| formula | space group | theory | electron band mass [m0] |
|---|---|---|---|
| tetragonal CdSrZr<sub>2</sub>O<sub>6</sub> | P4/mmm | ML-r2SCAN | 0.4 |
| monoclinic Sc<sub>7</sub>In<sub>2</sub>WN<sub>11</sub> | P2 | ML-r2SCAN | 0.7 |